formula	functional	electron barrier [eV]
Ni(001) deposited on lithiophosphate-structured Li3PO4(110)	ML-r2SCAN+rVV10 with HSE06 band edges	4.4